ML-r2SCAN predicts that ZrSc₂Cu₆Ni₄Ag₅Pd₇ (space group R3m) has an E of 136 GPa.